Learned estimates of DFT results for possibly hypothetical materials.

Calculations on Ba2CaTe3 in Pnma with ML-hybrid DFT (HSE06) yield a predicted direct gap Eg^dir of 2.33 eV.